Machine-learning estimates, not calculations

| Compound | Symmetry | Case | Theory | Remark | Result |
|---|---|---|---|---|---|
| zinc-blende GaP | F-43m | Cl_P-Mg_Ga pair | estimated HSE06 | - | binding energy (positive if they attract) (between neutral defects) 2.57 eV |
| bulk hexagonal BN | - | complex of a single Hf atom replacing B and an extra Cu atom between lattice sites at nearest-neighbour separation | surrogate HSE06 | shallow levels aren't counted | (+2/+1) level measured from the valence band maximum 2.64 eV |
| alpha-Al2O3 | R-3c | lanthanum in place of one aluminum atom paired with an extra, interstitial lithium atom | ML-predicted HSE06 | shallow levels aren't counted | +2/+1 charge-state transition energy above the VBM 0.58 eV |
| rutile GeO2 | P42/mnm | nearest-neighbour configuration of Nb substituting for Ge and a single O vacancy | ML-HSE06 | - | binding energy for Nb_Ge(+1) + v_O(+2) → Nb_Ge–v_O(+3) -0.7 eV |
| cubic Sc2O3 | Ia-3 | first-neighbour pair formed by the Ge-on-Sc substitution and Zn substituting for Sc | estimated HSE06 | shallow levels aren't counted | location of ε(0/-2) above the valence band edge 4.21 eV |
| α-BeO | - | complex of an interstitial H atom and a single Mg atom replacing Be at nearest-neighbour separation | ML-predicted HSE06 | - | binding energy (positive if they attract) (Mg_Be(0) + H_i(+1) → Mg_Be–H_i(+1)) 0.21 eV |
| Si2N2O | Cmc21 | Se at an O site beside a C_O substitution | ML-estimated HSE06 | shallow levels aren't counted | charge transition level (+1/0) below the conduction band minimum 5.09 eV |
| wurtzite AlN | - | nearest-neighbor pair of Mg replacing an Al atom and As substituting for Al | ML-HSE06 | shallow levels aren't counted | -1/-3 level, VBM-referenced 5.45 eV |
| cassiterite (SnO2) | - | Ti_Sn-F_i complex | estimated HSE06 | shallow levels aren't counted | 0/-1 thermodynamic level below the CBM 1.6 eV |
| zinc-blende ZnSe | F-43m | substitutional Al on the Zn site with F substituting for Se as its nearest neighbour | ML-estimated HSE06 | shallow levels aren't counted | E(+2/0) − E_VBM 1.75 eV |
| Hf0.5Zr0.5O2 in hafnia's polar orthorhombic form, with Hf and Zr in alternate (001) planes | - | B at a site normally held by Hf adjacent to substitutional Mn on the Zr site | surrogate HSE06 | - | binding energy (positive if they attract) (B_Hf(-1) + Mn_Zr(-2) → B_Hf–Mn_Zr(-3)) 0.07 eV |
| bixbyite In2O3 | Ia-3 | interstitial C next to interstitial vanadium (V, which isn't a vacancy) | ML-estimated HSE | shallow levels aren't counted | transition level above valence band (+5/+3) 1.09 eV |